Estimates, from a fitted model

# ML-estimated formation enthalpy [eV/atom]; ML-estimated Debye temperature [K]
CCl2 = -0.19 168
InB2Cl9 = -1.2 155